MnGe3O8 in R-3m, absolute temperature 300 K | ML-r2SCAN | heat-capacity-weighted anharmonic linewidth (% of frequency) 0.68
Li2ZrO3 (lithium zirconate) in C2/c, absolute temperature 300 K | ML-r2SCAN | heat-capacity-weighted anharmonic linewidth (% of frequency) 7.90
MgNi3F8 in R-3m, absolute temperature 300 K | ML-r2SCAN+U | heat-capacity-weighted anharmonic linewidth (% of frequency) 1.49
ZnGa2Si2Te5Rh2S6 in P21/c, at 300 K | ML-r2SCAN+rVV10 | heat-capacity-weighted anharmonic linewidth (% of frequency) 0.94
Sc2Zr5O13 in P1, absolute temperature 300 K | ML-r2SCAN | heat-capacity-weighted anharmonic linewidth (% of frequency) 3.82
RaIF in P4/nmm, absolute temperature 300 K | ML-r2SCAN+rVV10 | heat-capacity-weighted anharmonic linewidth (% of frequency) 2.62
LiYMgB2N4 in P2/m, absolute temperature 300 K | ML-r2SCAN | heat-capacity-weighted anharmonic linewidth (% of frequency) 2.41
AsOF in Pnma, absolute temperature 300 K | ML-r2SCAN+rVV10 | heat-capacity-weighted anharmonic linewidth (% of frequency) 4.31
Rb3Ni2F7 in I4/mmm, absolute temperature 300 K | ML-r2SCAN+U | heat-capacity-weighted anharmonic linewidth (% of frequency) 3.32
Cr3B7O13F in F-43c, absolute temperature 300 K | ML-r2SCAN+U | heat-capacity-weighted anharmonic linewidth (% of frequency) 2.53
CuYSe2 in P3m1, absolute temperature 300 K | ML-r2SCAN | heat-capacity-weighted anharmonic linewidth (% of frequency) 3.27
Ba6SrAuO18 in C2/m, at 300 K | ML-r2SCAN | heat-capacity-weighted anharmonic linewidth (% of frequency) 5.01
Ge3S2Se in P3m1, absolute temperature 300 K | ML-r2SCAN+rVV10 | heat-capacity-weighted anharmonic linewidth (% of frequency) 3.44
Mg3BeTe4 in I-42m, absolute temperature 300 K | ML-r2SCAN+rVV10 | heat-capacity-weighted anharmonic linewidth (% of frequency) 0.61
ZrZnCo3Ag2O8 in P1, absolute temperature 300 K | ML-r2SCAN+U | heat-capacity-weighted anharmonic linewidth (% of frequency) 3.21
K4ScSbO6 in Imma, absolute temperature 300 K | ML-r2SCAN | heat-capacity-weighted anharmonic linewidth (% of frequency) 2.90
GaGeAs in C2, absolute temperature 300 K | ML-r2SCAN | heat-capacity-weighted anharmonic linewidth (% of frequency) 0.61
CsRbNa2H4S4 in C2, absolute temperature 300 K | ML-r2SCAN | heat-capacity-weighted anharmonic linewidth (% of frequency) 7.90
GaScO3 in P63cm, at 300 K | ML-r2SCAN | heat-capacity-weighted anharmonic linewidth (% of frequency) 1.83
La2ScCuO6 in P3221, absolute temperature 300 K | ML-r2SCAN | heat-capacity-weighted anharmonic linewidth (% of frequency) 3.05
Mn2Sn3O8 in C2/m, at 300 K | ML-r2SCAN+U | heat-capacity-weighted anharmonic linewidth (% of frequency) 1.52
Be4MnTe4Se in I-4, absolute temperature 300 K | ML-r2SCAN+rVV10 | heat-capacity-weighted anharmonic linewidth (% of frequency) 0.49
RbIn(SO3)2 in Cc, absolute temperature 300 K | ML-r2SCAN | heat-capacity-weighted anharmonic linewidth (% of frequency) 6.54
Ba2Bi2O5 in P21/c, at 300 K | ML-r2SCAN | heat-capacity-weighted anharmonic linewidth (% of frequency) 6.64
Cs3BiSe4 in P21/c, absolute temperature 300 K | ML-r2SCAN | heat-capacity-weighted anharmonic linewidth (% of frequency) 6.52
LaIn3S3 in R-3, absolute temperature 300 K | ML-r2SCAN | heat-capacity-weighted anharmonic linewidth (% of frequency) 5.32
SrAl2PtO6 in C2/c, absolute temperature 300 K | ML-r2SCAN | heat-capacity-weighted anharmonic linewidth (% of frequency) 1.42
SrBi3CuSe6 in P2221, absolute temperature 300 K | ML-r2SCAN | heat-capacity-weighted anharmonic linewidth (% of frequency) 6.23
NaYZnWO6 in P21, absolute temperature 300 K | ML-r2SCAN | heat-capacity-weighted anharmonic linewidth (% of frequency) 3.39
LaGaGe2O7 in P21/c, at 300 K | ML-r2SCAN | heat-capacity-weighted anharmonic linewidth (% of frequency) 1.95
Tl3In4Ga3Fe2Te14 in P-1, absolute temperature 300 K | ML-r2SCAN+rVV10 | heat-capacity-weighted anharmonic linewidth (% of frequency) 5.45
Ni5Mo3W2O25 in P-1, absolute temperature 300 K | ML-r2SCAN+U | heat-capacity-weighted anharmonic linewidth (% of frequency) 3.45